Crystal	Symmetry	Functional	Electron effective mass [electron masses]
In2AgAsSe2	Cm	ML-r²SCAN+rVV10	0.059
RuH2P2Se8	I41cd	ML-r2SCAN	1.71